Estimates from a network trained on simulations for possibly hypothetical materials (not first-principles results):

Formula, Space group, Case, Method, Result
LiCuNpS3, Cmcm, at 300 K, ML-r2SCAN, isotopically pure lattice thermal conductivity 3 W/(m K)
BaGe(VO4)2, C2/m, at 300 K, ML-r2SCAN, isotopically pure lattice thermal conductivity 2.2 W/(m K)
Ga3PTe3, Pc, temperature: 300, ML-r2SCAN, mean lattice thermal conductivity with one isotope of each element at 300 K by the Boltzmann equation in r2SCAN 5 W/(m K)
CrZnO4, I41/a, at 300 K, ML-r2SCAN, isotopically pure lattice thermal conductivity 1.9 W/(m K)
Ta9Os8AuGe3Sb6, P31m, temperature: 300, ML-r2SCAN, mean lattice thermal conductivity with one isotope of each element at 300 K by the Boltzmann equation in r2SCAN 16 W/(m K)
tantalum orthoborate (TaBO4), I41/a, temperature: 300, ML-r2SCAN, mean lattice thermal conductivity with one isotope of each element at 300 K by the Boltzmann equation in r2SCAN 23 W/(m K)
Ca3SnS4, P4/mmm, -, ML-r2SCAN, mean lattice thermal conductivity with one isotope of each element at 300 K by the Boltzmann equation in r2SCAN 4 W/(m K)
ordered Mg0.25Zn0.75O, Pm-3m, temperature: 300, ML-r2SCAN, mean lattice thermal conductivity with one isotope of each element at 300 K by the Boltzmann equation in r2SCAN 13 W/(m K)
MgNTe3, C2, at 300 K, ML-r²SCAN+rVV10, isotopically pure lattice thermal conductivity 1.6 W/(m K)
AgScS2, R-3m, -, ML-r2SCAN, mean lattice thermal conductivity with one isotope of each element at 300 K by the Boltzmann equation in r2SCAN 2.6 W/(m K)
HgGa4N4Te, R3m, -, ML-r2SCAN, mean lattice thermal conductivity with one isotope of each element at 300 K by the Boltzmann equation in r2SCAN 10 W/(m K)
BaNdScSi4S2O10, P21/c, at 300 K, ML-r2SCAN, isotopically pure lattice thermal conductivity 1.9 W/(m K)